Surrogate-model predictions

crystal & space group & system & theory & remark & result \\
\hline
4H-SiC & P63mc & Cl on C's site next to O on C's site & ML-predicted HSE06 hybrid DFT & - & binding energy (positive if bound) for (Cl$_{\mathrm{C}}$–O$_{\mathrm{C}}$)$^{×}$ from Cl$_{\mathrm{C}}^{×}$ + O$_{\mathrm{C}}^{×}$ 1.25 eV \\
monoclinic HfO2 & P21/c & Fe on Hf's site next to interstitial Na & ML-HSE06 hybrid DFT & shallow levels aren't counted & (0/-) level relative to the valence band maximum 2.99 eV \\
monoclinic ZrO2 & P21/c & Be on Zr's site next to interstitial Co & surrogate HSE06 hybrid DFT & - & binding energy (positive if bound) for (Be$_{\mathrm{Zr}}$–Co$_{\mathrm{i}}$)′ from Be$_{\mathrm{Zr}}$′′ + Co$_{\mathrm{i}}^{•}$ 1.56 eV \\
wurtzite AlN & P63mc & Na on Al's site next to Si on Al's site & ML-HSE06 hybrid DFT & - & binding energy (positive if bound) for (Na$_{\mathrm{Al}}$–Si$_{\mathrm{Al}}$)′ from Na$_{\mathrm{Al}}$′′ + Si$_{\mathrm{Al}}^{•}$ 1.24 eV \\